ML-DFT-r2SCAN predicts that La10Al9Ga6Rh4Au6 (C2/m) has an absorption cross section per unit volume of a small sphere in water from 700 to 1350 nm of 5.27 μm²/μm³. ML-DFT-r2SCAN predicts that LaGe2SnAl (#119) has an absorption cross section per unit volume of a small sphere in water from 700 to 1350 nm of 3.60 μm²/μm³.